Surrogate-model predictions for real and hypothetical materials (not first-principles results):

crystal	method	remark	estimated Tauc bandgap E_g [eV]
amorphous Al64Mg30B6 oxynitride with 9% N	ML-r2SCAN with HSE06's shift	a learned potential made the glass; this method failed a lab check	4.82
amorphous Al–Y–Si–B–O (15 at.% Al, 10.8 at.% Y, 7.7 at.% Si, 5 at.% B and 61.5 at.% O)	ML-r2SCAN with HSE06's shift	a learned potential made the glass; this method failed a lab check	6.26
amorphous Hf–Ta–Al–O (13.8 at.% Hf, 11.1 at.% Ta, 7.9 at.% Al and 67.2 at.% O)	ML-r2SCAN with HSE06's shift	a learned potential made the glass; this method failed a lab check	4.94
amorphous SnGeTe (atomic ratio Sn:Ge:Te = 11:18:71)	ML-r2SCAN with HSE06's shift	a learned potential made the glass; this method failed a lab check	0.36
amorphous GaS (atomic ratio Ga:S = 34:66)	ML-r2SCAN with HSE06's shift	a learned potential made the glass; this method failed a lab check	2.49
amorphous W–Ta–Ge–Ti–O (10.7 at.% W, 10.4 at.% Ta, 4.5 at.% Ge, 2.5 at.% Ti and 71.9 at.% O)	ML-r2SCAN with HSE06's shift	a learned potential made the glass; this method failed a lab check	4.18
amorphous InSbTeSe (atomic ratio In:Sb:Te:Se = 11:16:10:63)	ML-r2SCAN with HSE06's shift	a learned potential made the glass; this method failed a lab check	1.08
amorphous GeSbTeS (atomic ratio Ge:Sb:Te:S = 37:37:12:14)	ML-r2SCAN with HSE06's shift	a learned potential made the glass; this method failed a lab check	0.27
amorphous GeTeSe (atomic ratio Ge:Te:Se = 37:18:45)	ML-r2SCAN with HSE06's shift	a learned potential made the glass; this method failed a lab check	0.95
amorphous LaAsSe (atomic ratio La:As:Se = 18:35:47)	ML-r2SCAN with HSE06's shift	a learned potential made the glass; this method failed a lab check	1.64
amorphous Sn80S20 oxide	ML-r2SCAN with HSE06's shift	a learned potential made the glass; this method failed a lab check	2.76
amorphous P36Ge21Sb6Se37	ML-r2SCAN with HSE06's shift	a learned potential made the glass; this method failed a lab check	1.05